These calculated values have been blurred a little, so none is exact

When the 1NN complex of Si on the C sublattice with substitutional Al on the Si site in 4H-SiC (P63mc) is calculated with approximate HSE06 (remark: Al_Si–Si_C(+4) may not be converged), the binding energy (positive if they attract) (Al_Si(0) + Si_C(+1) + 3 h⁺ → Al_Si–Si_C(+4)) is 1.29 eV.
When the Zr vacancy adjacent to F occupying one O site in HfZrO4 (Pc) (an ordered alloy) is calculated with approximate HSE06 (remark: F_O–v_Zr can rearrange into a lower defect; v_Zr can rearrange into a lower defect), the binding energy (Fermi level at mid-gap) is 2.12 eV.